- amorphous Al42Hf40Si18 oxynitride with 45% N: ML-r2SCAN+rVV10 (remark: a learned potential made the glass) modulus of elasticity 167 GPa
- amorphous B0.6Si0.34Li0.06O1.61: ML-r2SCAN+rVV10 (remark: a learned potential made the glass) modulus of elasticity 36.6 GPa